Machine-learning estimates, not calculations

| crystal | functional | remark | work of separation W_sep [J m-2] |
|---|---|---|---|
| NdB6(111) (Pm-3m) on LaS(100) (Fm-3m) | ML-predicted r²SCAN+rVV10 | - | 1.19 |
| Mo(110) (Im-3m) on GaN(11-20) (P63mc) | ML-predicted r²SCAN+rVV10 | this method failed a lab check: work of separation | 2.95 |
| RuSb2(010) (Pnnm) on Ba2ZnAs2(110) (Ibam) | ML-predicted r²SCAN+rVV10 | - | 0.72 |
| Pd7Se2(001) (P21/c) on ZrW2(110) (Fd-3m) | ML-predicted r²SCAN+rVV10 | - | 4.65 |